formula & symmetry & case & theory & result \\
\hline
Ca$_{3}$Sn$_{2}$O$_{7}$ (calcium tin oxide) & Cmc2$_{1}$ & - & ML-r2SCAN meta-GGA & average lattice thermal conductivity κ$_{L}$ at 300 K without isotope scattering (Boltzmann transport equation, r2SCAN) 5 W m-1 K-1 \\
AgBi$_{5}$S$_{8}$ (silver bismuth sulfide) & F$\bar{4}$3m & at T = 300 K & ML-r²SCAN+rVV10 & isotope-pure lattice thermal conductivity (LTC) 0.7 W m-1 K-1 \\
LaAgNb$_{2}$O$_{7}$ (lanthanum silver niobium oxide) & I$\bar{4}$m2 & at T = 300 K & ML-r2SCAN meta-GGA & isotope-pure lattice thermal conductivity (LTC) 2.0 W m-1 K-1 \\
Li$_{7}$Zr$_{2}$Ta$_{2}$O$_{14}$ (lithium zirconium tantalum oxide) & C2/c & at T = 300 K & ML-r2SCAN meta-GGA & isotope-pure lattice thermal conductivity (LTC) 2.5 W m-1 K-1 \\
Mg$_{2}$Hg$_{2}$TeS$_{3}$ & P2$_{1}$2$_{1}$2 & - & ML-r²SCAN+rVV10 & average lattice thermal conductivity κ$_{L}$ at 300 K without isotope scattering (Boltzmann transport equation, r2SCAN) 0.8 W m-1 K-1 \\
FeTh$_{2}$Se$_{5}$ (iron thorium selenide) & C2/c & - & ML-r2SCAN meta-GGA & average lattice thermal conductivity κ$_{L}$ at 300 K without isotope scattering (Boltzmann transport equation, r2SCAN) 1.2 W m-1 K-1 \\
Ba$_{4}$TiP$_{4}$ (barium titanium phosphide) & P$\bar{4}$3n & at T = 300 K & ML-r²SCAN+rVV10 & isotope-pure lattice thermal conductivity (LTC) 1.8 W m-1 K-1 \\
Zn$_{2}$PoTe & P3m1 & temperature: 300 & ML-r²SCAN+rVV10 & average lattice thermal conductivity κ$_{L}$ at 300 K without isotope scattering (Boltzmann transport equation, r2SCAN) 8 W m-1 K-1 \\
Cs4KNiBiAs2 & P21/m & temperature: 300 & ML-r2SCAN meta-GGA & average lattice thermal conductivity κ$_{L}$ at 300 K without isotope scattering (Boltzmann transport equation, r2SCAN) 0.28 W m-1 K-1 \\
Sn$_{3}$Pb$_{3}$W$_{3}$O$_{16}$ (tin lead tungsten oxide) & P2$_{1}$/m & temperature: 300 & ML-r2SCAN meta-GGA & average lattice thermal conductivity κ$_{L}$ at 300 K without isotope scattering (Boltzmann transport equation, r2SCAN) 1.0 W m-1 K-1 \\
PbHf$_{2}$O$_{6}$ (lead hafnium oxide) & P321 & at T = 300 K & ML-r2SCAN meta-GGA & isotope-pure lattice thermal conductivity (LTC) 6 W m-1 K-1 \\
dimagnesium silicate & Fddd & at T = 300 K & ML-r2SCAN meta-GGA & isotope-pure lattice thermal conductivity (LTC) 8 W m-1 K-1 \\
Ba$_{3}$GaAs$_{3}$ (barium gallium arsenide) & Cmce & - & ML-r2SCAN meta-GGA & average lattice thermal conductivity κ$_{L}$ at 300 K without isotope scattering (Boltzmann transport equation, r2SCAN) 1.0 W m-1 K-1 \\
Li$_{3}$Mn$_{4}$CuP$_{4}$ (lithium manganese copper phosphide) & P$\bar{4}$2m & at T = 300 K & ML-r2SCAN meta-GGA & isotope-pure lattice thermal conductivity (LTC) 6 W m-1 K-1 \\
ditantalum pentoxide & C2/m & at T = 300 K & ML-r2SCAN meta-GGA & isotope-pure lattice thermal conductivity (LTC) 10 W m-1 K-1 \\
Ba9Sr3Y3GaN12 & P63/m & - & ML-r2SCAN meta-GGA & average lattice thermal conductivity κ$_{L}$ at 300 K without isotope scattering (Boltzmann transport equation, r2SCAN) 1.4 W m-1 K-1 \\